Surrogate-model predictions

## film of CsAu (110) (Pm-3m) on NdAlO$_3$ (11-20) (R-3c)
ML-estimated r2SCAN+rVV10 results
work of separation per unit area: 0.6 J/m2

## film of CoGa (110) (Pm-3m) on GeO$_2$ (101) (P4$_2$/mnm)
ML-estimated r2SCAN+rVV10 results
remark: this method failed a lab check: work of separation
work of separation per unit area: 1.3 J/m2